Estimated by a model fitted to DFT

## cubic La (110) deposited on rhombohedral NaInSe2 (01-12)
ML-r2SCAN+rVV10 results
remark: this method failed a lab check: work of separation
work of separation per unit area: 2.46 J/m2

## Pnma NiSi(001) on Ibam Ba2ZnAs2(110)
ML-r2SCAN+rVV10 results
remark: this method failed a lab check: work of separation
work of separation per unit area: 1.29 J/m2

## hexagonal Mo2GaC (0001) deposited on cubic GeTe (111)
ML-r2SCAN+rVV10 results
remark: this method failed a lab check: work of separation
work of separation per unit area: 2.65 J/m2

## cubic YPd3 (110) deposited on tetragonal SnO2 (110)
ML-r2SCAN+rVV10 results
remark: this method failed a lab check: work of separation
work of separation per unit area: 2.31 J/m2